# Output of a DFT surrogate for real and hypothetical materials (not calculations)

ML-r2SCAN+rVV10 with HSE06 band edges run on ML bismuth selenide supported on nickel disilicide (110) (remark: this method failed a lab check) finished: barrier height ΦBn = -0.69 eV
ML-r2SCAN+rVV10 with HSE06 band edges run on ML tungsten diselenide supported on Td-MoTe2 (remark: this method failed a lab check) finished: barrier height ΦBn = 1.21 eV
ML-r2SCAN+rVV10 with HSE06 band edges run on ML antimony telluride supported on ruthenium(10-10) (remark: this method failed a lab check) finished: barrier height ΦBn = -0.13 eV
ML-r2SCAN+rVV10 with HSE06 band edges run on ML bismuth oxychloride supported on palladium(110) (remark: this method failed a lab check) finished: barrier height ΦBn = 0.01 eV
ML-r2SCAN+rVV10 with HSE06 band edges run on ML tin disulfide supported on tantalum diselenide (remark: this method failed a lab check) finished: barrier height ΦBn = 0.65 eV
ML-r2SCAN+rVV10 with HSE06 band edges run on ML phosphorene supported on ruthenium(10-10) (remark: this method failed a lab check) finished: barrier height ΦBn = 0.58 eV
ML-r2SCAN+rVV10 with HSE06 band edges run on ML tungsten diselenide supported on titanium carbide (100) (remark: this method failed a lab check) finished: barrier height ΦBn = 0.99 eV
ML-r2SCAN+rVV10 with HSE06 band edges run on ML zirconium triselenide supported on tungsten disilicide (110) (remark: this method failed a lab check) finished: barrier height ΦBn = 0.28 eV